Estimates, from a fitted model

Table. ML-estimated thermal conductivity [W/(cm K)].
Rb2LiSb (P63/mmc) | 0.011
SnSe$_{1.92}$Te$_{0.08}$ | 0.037
GdHfSn$_{2}$S$_{6}$ | 0.0076
AuH2 | 0.11
BaZnGeTe4 | 0.008
Sc0.44Yb1.56Si2O7 | 0.039
Nb$_{2}$Zr | 0.16
Fe$_{0.6}$Cd$_{1.4}$P$_{6}$O$_{11}$ | 0.027